Values estimated by a neural network for real and hypothetical materials:

When amorphous Si61La33Sc6 oxide is calculated with an ML model of a learned potential, the mass per unit volume is 3.8 g/cm3.
When amorphous Sb84Al16 oxynitride with 13% N is calculated with an ML model of a learned potential, the mass per unit volume is 4.8 g/cm3.
When amorphous Ge68Ta32 oxynitride with 33% N is calculated with an ML model of a learned potential, the mass per unit volume is 5.2 g/cm3.
When As26Te21Se25S28 glass (at.%) is calculated with an ML model of a learned potential, the mass per unit volume is 4.1 g/cm3.
When Y2O3–MgO–Ga2O3–Ta2O5 glass (34.3 mol% Y2O3, 50.7 mol% MgO, 12.7 mol% Ga2O3, 2.2 mol% Ta2O5) is calculated with an ML model of a learned potential, the mass per unit volume is 4.6 g/cm3.
When Sc2O3–Ga2O3 glass (58 mol% Sc2O3, 42 mol% Ga2O3) is calculated with an ML model of a learned potential, the mass per unit volume is 4.1 g/cm3.
We ran an ML model of a learned potential on amorphous Se95Sc5 oxide and found that its mass per unit volume is 3.7 g/cm3.
When amorphous Y11Ge12Te77 is calculated with an ML model of a learned potential, the mass per unit volume is 5.4 g/cm3.
When Ga7As4Se79S10 glass (at.%) is calculated with an ML model of a learned potential, the mass per unit volume is 4.0 g/cm3.
When amorphous Si55Sc31Ta14 oxide is calculated with an ML model of a learned potential, the mass per unit volume is 3.4 g/cm3.
We ran an ML model of a learned potential on Al2O3–Y2O3–SiO2–Ta2O5 glass (34.2 mol% Al2O3, 33.3 mol% Y2O3, 24.6 mol% SiO2, 7.9 mol% Ta2O5) and found that its mass per unit volume is 4.4 g/cm3.
We ran an ML model of a learned potential on As57Sb10S33 glass (at.%) and found that its mass per unit volume is 3.9 g/cm3.
We ran an ML model of a learned potential on amorphous Sb56La44 oxynitride with 8% N and found that its mass per unit volume is 5.4 g/cm3.
We ran an ML model of a learned potential on amorphous As30Ga6Te57Se7 and found that its mass per unit volume is 5.3 g/cm3.
We ran an ML model of a learned potential on Al2O3–SiO2–Y2O3 glass (68.1 mol% Al2O3, 23 mol% SiO2, 8.8 mol% Y2O3) and found that its mass per unit volume is 3.1 g/cm3.
When SiO2–SrO–Ta2O5 glass (86.2 mol% SiO2, 11.3 mol% SrO, 2.6 mol% Ta2O5) is calculated with an ML model of a learned potential, the mass per unit volume is 2.7 g/cm3.